Machine-learning estimates, not calculations

Within estimated r2SCAN+rVV10, a film of Nb2AlC(0001) [P63/mmc] on TiSi2(010) [Fddd] is found to have a work of separation of 4.3 J/m².
Within estimated r2SCAN+rVV10, I41/amd ScVO4(101) on Pnma SrHfO3(001) is found to have a work of separation of 1.6 J/m².
Ce(111) in contact with B-terminated MoB2(0001) was studied in estimated r2SCAN+rVV10 (remark: this method has passed no lab check, and failed one on pairs that react), where its work of separation equals 4.2 J/m².
I-43d Y2C3(110) on P4mm BaTiO3(100) was studied in estimated r2SCAN+rVV10 (remark: this method failed a lab check: work of separation), where its work of separation equals 3 J/m².